# Machine-learning estimates for possibly hypothetical materials

Q: What does ML-DFT (r2SCAN) give for orthorhombic Y8HfMg5TiGa5 (Cmmm)?
A: The elastic constant (C11) is 104 GPa.

Q: What does ML-r²SCAN+U give for orthorhombic Sr2U2O7 (Imma)?
A: The elastic constant (C11) is 212 GPa.

Task: estimate the ML-DFT (r2SCAN) result for monoclinic Mg4Pt2Sn5 (P2/m).
Answer: elastic constant (C11) 96 GPa

Task: estimate the ML-DFT (r2SCAN) result for hexagonal CoMn6Mg6 (P-62c).
Answer: elastic constant (C11) 117 GPa

Q: What does ML-DFT (r2SCAN) give for Ca4Ta6Te19 (I23)?
A: The elastic constant (C11) is 51 GPa.

Q: What does ML-DFT (r2SCAN) give for Ca3PdBi3Ge2 (Cmmm)?
A: The elastic constant (C11) is 79 GPa.

Task: estimate the ML-DFT (r2SCAN) result for triclinic Sc2MoN (P-1).
Answer: elastic constant (C11) 249 GPa

Task: estimate the ML-DFT (r2SCAN) result for tetragonal La2Ir4ZnSb3 (P-4m2).
Answer: elastic constant (C11) 204 GPa

Q: What does ML-DFT (r2SCAN) give for monoclinic Ga12ZnAl3 (P2_1)?
A: The elastic constant (C11) is 88 GPa.

Task: estimate the ML-DFT (r2SCAN) result for tetragonal CaY4Au5 (P4/mmm).
Answer: elastic constant (C11) 124 GPa

Task: estimate the ML-DFT (r2SCAN) result for tetragonal TaPd8 (I4/mmm).
Answer: elastic constant (C11) 311 GPa

Task: estimate the ML-DFT (r2SCAN) result for tetragonal BeCuZn6 (P4/mmm).
Answer: elastic constant (C11) 145 GPa

Task: estimate the ML-DFT (r2SCAN) result for cubic Mg3Au2Ga (P-43m).
Answer: elastic constant (C11) 97 GPa

Task: estimate the ML-DFT (r2SCAN) result for monoclinic Ca2Ge3SeS5 (P2_1/c).
Answer: elastic constant (C11) 67 GPa

Task: estimate the ML-r²SCAN+rVV10 result for monoclinic Hg5Br2 (C2/c).
Answer: elastic constant (C11) 37 GPa

Task: estimate the ML-DFT (r2SCAN) result for monoclinic Sc12V8C19 (P2/m).
Answer: elastic constant (C11) 377 GPa